Estimates, from a fitted model

For each compound: ML-estimated ion-clamped dielectric constant; ML-estimated enthalpy of formation ΔH_f [eV/atom]; ML-estimated compression modulus [gigapascals]
Sr2Pr2Ir3Br3O8: 4.9 -2.16 70
AgGd2I7: 4.8 -1.31 18.6
Sn0.83TePb0.17: 46 -0.32 39.9
Br6Ni4S: 4.8 -0.66 25.4
FePr2S4: 8 -1.84 77
Mg2P2Sr [P-3m1, trigonal]: 6.9 -1.13 55
Be0.95Zn0.05O: 2.9 -3.06 199
GeO: 6.1 -1.41 39.6